{"compound": "melt-quenched amorphous N₁₅Ni₅₈Si₃W₂₄", "method": "ML-DFT (r2SCAN)", "remark": "a learned potential made the glass; the modulus is about 15% above a fully relaxed glass's", "Young's modulus [GPa]": 154}